According to ML-r²SCAN and r²SCAN+rVV10, ordered In<sub>0.4</sub>Ga<sub>0.6</sub>Sb<sub>0.6</sub>As<sub>0.4</sub> (space group Imm2) has a static k value of 17. According to ML-r²SCAN+U and HSE06, SrCoSi<sub>2</sub>O<sub>6</sub> (space group Pmc2<sub>1</sub>) has a static k value of 7. According to ML-r2SCAN, RaLa<sub>2</sub>PtO<sub>5</sub> (space group P4/mbm) has a static k value of 28. At the ML-r2SCAN level, Li2LaTiS4 (space group I-42m) shows a static k value of 16. At the ML-r2SCAN level, NbTcO<sub>4</sub> (space group I4<sub>1</sub>md) shows a static k value of 52. At the ML-r2SCAN level, YBO<sub>3</sub> (yttrium borate) (space group Imma) shows a static k value of 12. According to ML-r²SCAN+rVV10 and HSE06, BaSrMnSe3 (space group Cmcm) has a static k value of 11. According to ML-r2SCAN, Zn<sub>2</sub>FeO<sub>2</sub>P (space group Cmc2<sub>1</sub>) has a static k value of 13. At the ML-r2SCAN level, HgAlSbTe (space group R3m) shows a static k value of 16. At the ML-r²SCANh level, scheelite hafnium germanate shows a static k value of 16. According to ML-HSE06, Li<sub>2</sub>Se (lithium selenide) (space group Fm-3m) has a static k value of 8. According to ML-r²SCAN+U and HSE06, FeWO3F2 (space group P-1) has a static k value of 11. According to ML-r²SCAN+U and HSE06, MgFe(CO<sub>3</sub>)<sub>2</sub> (space group P2<sub>1</sub>/m) has a static k value of 7. According to ML-r2SCAN, K<sub>2</sub>Na<sub>4</sub>Sr<sub>3</sub>SiSn<sub>2</sub> (space group P2<sub>1</sub>) has a static k value of 22. At the ML-r2SCAN level, SrGe<sub>4</sub>O<sub>9</sub> (space group P321) shows a static k value of 13. At the ML-r2SCAN level, Sr<sub>2</sub>PF (space group Fd-3m) shows a static k value of 15. According to ML-r²SCAN and r²SCAN+rVV10, Ba<sub>2</sub>Bi<sub>2</sub>O<sub>2</sub>Te<sub>3</sub> (space group C2/m) has a static k value of 39. At the ML-r2SCAN level, Mg<sub>3</sub>MoO<sub>6</sub> (space group R-3) shows a static k value of 25. At the ML-r²SCAN and HSE06 level, La24In7BO48 (space group Cm) shows a static k value of 18. At the ML-r2SCAN level, Dy<sub>5</sub>Sb<sub>2</sub>O<sub>10</sub>Cl (space group C2/m) shows a static k value of 21. At the ML-r²SCAN+U and HSE06 level, In<sub>3</sub>GaNi<sub>5</sub>O<sub>11</sub> (space group P1) shows a static k value of 11. At the ML-r²SCAN and r²SCAN+rVV10 level, Ag<sub>2</sub>AsSe<sub>3</sub> (space group P2<sub>1</sub>/c) shows a static k value of 13. According to ML-r²SCAN+U and HSE06, Ti<sub>3</sub>Mn<sub>7</sub>Zn<sub>14</sub>W<sub>7</sub>O<sub>47</sub> (space group C2) has a static k value of 18. According to ML-r2SCAN, Li<sub>4</sub>CdO<sub>3</sub> (space group Imm2) has a static k value of 9.